ML-r2SCAN with HSE06 band edges predicts that an O vacancy (V$_{\mathrm{O}}$) in O12 Sc2 W3 in Pbcn (growth conditions most conducive to defect formation) (remark: further charges may be stable) has a formation energy ΔE$_f$ with the Fermi level at the center of the bandgap of 1.5 eV.

ML-GW (G₀W₀@r2SCAN) predicts that HVO3 in P212121 has a predicted band gap of 4.2 eV.

ML-HSE06 + SOC gives the Al$_{0.625}$Ga$_{0.375}$As$_{0.875}$P$_{0.125}$/GaAs heterojunction, coherently strained to (001)-oriented Al$_{0.5}$Ga$_{0.5}$P (remark: this method failed a lab check) a conduction band step from Al$_{0.625}$Ga$_{0.375}$As$_{0.875}$P$_{0.125}$ to GaAs of 0.2 eV.

ML-r2SCAN+rVV10 gives Br12 Pb4 Rb3 in Im-3 a formation energy of -1.3 eV atom⁻¹.

ML-DFT-r2SCAN gives Bi1 Na1 Se2 in Fd-3m an electronic contribution to the dielectric constant from r2SCAN of 9.

ML-DFT-r2SCAN predicts that TiGeO4 in I41md has a shear modulus μ of 125 GPa.

ML-DFT-r2SCAN predicts that a (0001)-oriented surface of Ca1 Hg2 O6 Te1 in R-3 has a γ$_{surf}$ of 0.8 J/m^2.

ML-DFT-r2SCAN predicts that a crystalline TaAlN$_2$/a-Al$_2$O$_3$ stack (remark: a learned potential made the glass; this method failed a lab check) has an effective gate work function φ$_m$,eff of 4.0 eV.

ML-r2SCAN with HSE06 band edges gives S on Cl's site in LiNb3Cl8 in Cmce (remark: further charges may be stable) an acceptor ionization energy (-1/0) of 1.0 eV.

ML-DFT-r2SCAN gives a (10-14)-oriented surface of Co4 Mn2 Ni1 in R-3m a WF of 4.1 eV.

ML-r2SCAN+D3 predicts that GeSiSe glass (atomic ratio Ge:Si:Se = 42:16:42) (remark: a learned potential made the glass) has a per-atom formation energy of -0.1 eV atom⁻¹.

ML-r2SCAN+rVV10 predicts that La–Zn–Si–O glass (21.2 at.% La, 14.1 at.% Zn, 6.2 at.% Si and 58.4 at.% O) (remark: a learned potential made the glass) has a volumetric mass density of 5.7 g/cm3.

ML-r2SCAN+rVV10 predicts that Sn–Ga–In–O glass (15.5 at.% Sn, 15.9 at.% Ga, 5.5 at.% In and 63.1 at.% O) (remark: a learned potential made the glass) has an elastic modulus of 126 GPa.

ML-HSE06+D3 predicts that Cu1 Fe1 Li1 S4 Sn1 in Pc has a formation energy of -0.7 eV atom⁻¹.

ML-r2SCAN+rVV10 predicts that Pnnm NiSb$_2$ (101) on top of P6$_3$cm GdInO$_3$ (11-20) (remark: this method failed a lab check) has a work of interfacial separation of 0.8 J/m^2.

an ML model of a dielectric-dependent hybrid + SOC predicts that the β-Ga$_{1.75}$Al$_{0.25}$O$_3$/β-Ga$_2$O$_3$ heterojunction, coherently strained to (010)-oriented β-In$_{0.5}$Ga$_{1.5}$O$_3$ (remark: this method failed a lab check) has a conduction band step from β-Al$_{0.25}$Ga$_{1.75}$O$_3$ to β-Ga$_2$O$_3$ of -0.2 eV.

ML-r2SCAN+rVV10 predicts that N4 O3 Si3 Y2 in P2$_1$ has a m$_e$* of 1.3 m0.

ML-r2SCAN+rVV10 gives AgPtSe2 in P4/mmm a predicted band gap of 0.0 eV.

ML-HSE06 + SOC predicts that the Cd$_{0.5}$Mg$_{0.5}$S$_{0.5}$Se$_{0.5}$/InP$_{0.875}$As$_{0.125}$ heterojunction, coherently strained to (001)-oriented InAs (remark: this method failed a lab check) has a conduction band step from Cd$_{0.5}$Mg$_{0.5}$S$_{0.5}$Se$_{0.5}$ to InAs$_{0.125}$P$_{0.875}$ of -0.4 eV.

ML-DFT-r2SCAN predicts that a MgRh contact on BeTe (001) has a γ$_{int}$ of 0.1 J/m^2.

ML-r2SCAN+rVV10 with HSE06 band edges gives B$_2$O$_3$ (01−11) with a K (110) overlayer an n-type Schottky barrier of 1.4 eV.

ML-DFT-r2SCAN predicts that Bi1 Mg1 O4 Ti1 in Cmc2$_1$ has an electronic contribution to the dielectric constant from r2SCAN of 5.8.

ML-DFT-r2SCAN gives amorphous B75W25 at 2.332 g/cm³ (remark: a learned potential made the glass) a low-frequency dielectric constant of 18.

ML-DFT-r2SCAN gives Hf7 In3 S10 Se4 in P4/mmm an intrinsic resistivity at 300 K of 86 μΩ cm.